| compound | symmetry | system | method | remark | IP [eV] |
|---|---|---|---|---|---|
| CsTaNd<sub>2</sub>O<sub>6</sub> | Pmn2<sub>1</sub> | (110) face, from the bulk band edges | ML-HSE | 4f levels left out | 5.2 |
| LaGdO<sub>3</sub> (lanthanum gadolinium oxide) | Pnma | (010) face, from the bulk band edges | ML-r²SCAN | - | 3.9 |
| Cs<sub>2</sub>LiRhI<sub>6</sub> | P-3m1 | (01-13) face, from the bulk band edges | ML-HSE | - | 6.1 |
| FeMoO₄ | No. 30 | (010)-oriented surface, from the bulk band edges | ML-r2SCAN+U | - | 6.0 |
| ZnGeSe3 | R-3 | (0001) surface, from the bulk band edges | ML-HSE | - | 6.2 |
| Cs<sub>3</sub>InO<sub>3</sub> | P2<sub>1</sub>/c | (11-1) face, from the bulk band edges | ML-r²SCAN | - | 2.9 |
| Ag3AuSeS | I213 | (100) surface, from the bulk band edges | ML-HSE | - | 5.7 |
| CaMnHf2Se6 | I41/amd | (001) surface, from the bulk band edges | ML-r²SCAN | - | 5.7 |
| K2LiZn2F7 | P-421m | (110) surface, from the bulk band edges | ML-r²SCAN | - | 7.3 |
| K<sub>6</sub>Br<sub>5</sub>F | C2/m | (010) face, from the bulk band edges | ML-HSE | - | 6.5 |
| RbReO<sub>4</sub> (rubidium perrhenate) | Pbcn | (120) face, from the bulk band edges | ML-r²SCAN | - | 8.0 |
| NiSnO3 | R-3 | (10-14) surface, from the bulk band edges | ML-HSE | - | 8.1 |
| Ca3Cu2O5 | Immm | (001) surface, from the bulk band edges | ML-r²SCAN | - | 3.4 |
| Ag<sub>3</sub>PO<sub>4</sub> (silver(I) phosphate) | P6<sub>3</sub> | (10-10) face, from the bulk band edges | ML-r²SCAN | - | 5.8 |
| Cs<sub>4</sub>MnS<sub>4</sub> | P4<sub>2</sub>/nmc | (101) face, from the bulk band edges | ML-r2SCAN+rVV10 | - | 3.2 |
| Be<sub>3</sub>Bi<sub>2</sub>Te<sub>2</sub>O<sub>4</sub> | P1 | (011) face, from the bulk band edges | ML-r²SCAN | - | 5.0 |
| YInWO6 | Pmmm | (010) surface, from the bulk band edges | ML-r2SCAN+U | - | 7.4 |
| Ga2Ru2O7 | P21/c | (100) surface, from the bulk band edges | ML-HSE | - | 7.3 |
| Na<sub>6</sub>CdF<sub>8</sub> | Fm-3m | (110) face, from the bulk band edges | ML-r²SCAN | - | 7.1 |
| Ag<sub>2</sub>AsO<sub>2</sub>(VO<sub>4</sub>) | C2/m | (201) face, from the bulk band edges | ML-r²SCAN | - | 6.8 |
| Ho2OSeF2 | R-3m | (0001) surface, from the bulk band edges | ML-r²SCAN | 4f levels left out | 5.3 |
| In<sub>2</sub>(C<sub>2</sub>O<sub>4</sub>)(TeO<sub>3</sub>)<sub>2</sub>·4H<sub>2</sub>O | P-1 | (11-3) face, from the bulk band edges | ML-r2SCAN+rVV10 | - | 7.0 |
| Ba<sub>2</sub>SrO<sub>2</sub>F<sub>2</sub> | I4/mmm | (001) face, from the bulk band edges | ML-HSE | - | 4.1 |
| Ti2ON2 | Ibca | (110) surface, from the bulk band edges | ML-HSE | - | 6.1 |
| SrAgVO<sub>4</sub> | Cmcm | (112) face, from the bulk band edges | ML-r²SCAN | - | 6.0 |
| SrCa<sub>2</sub>Sb<sub>2</sub> | P-3m1 | (0001) face, from the bulk band edges | ML-HSE | - | 3.3 |
| LaTmTe<sub>3</sub> | P2<sub>1</sub>/m | (10-1) face, from the bulk band edges | ML-HSE | 4f levels left out | 5.2 |
| CaNiFeO(PO4)2 | Pnma | (011) surface, from the bulk band edges | ML-r2SCAN+U | - | 7.5 |
| Tl<sub>4</sub>SiCS<sub>6</sub> | P-1 | (023) face, from the bulk band edges | ML-r2SCAN+rVV10 | - | 5.2 |
| MgSiAs<sub>2</sub> (magnesium silicon arsenide) | I-42d | (110) face, from the bulk band edges | ML-HSE | - | 5.5 |
| SrGe(PO<sub>4</sub>)<sub>2</sub> | C2/m | (100) face, from the bulk band edges | ML-HSE | - | 10.4 |
| YP<sub>5</sub> (yttrium pentaphosphide) | P2<sub>1</sub>/m | (100) face, from the bulk band edges | ML-HSE | - | 4.9 |